LiCS2 (space group R-3m) by ML-evGW0 => predicted E_gap 3.31 eV
crystalline VC on amorphous HfO2 by ML-r2SCAN (remark: a learned potential made the glass; this method failed a lab check) => effective gate work function φm,eff 4.51 eV
Tl4Hg4PtF24 (space group R-3) by ML-r2SCAN => effective mass (holes) 8.1 mₑ
SrAlGe (space group P-6m2), neutral aluminum vacancy defect, in the aluminum-rich limit by ML-r2SCAN => E_f 0.46 eV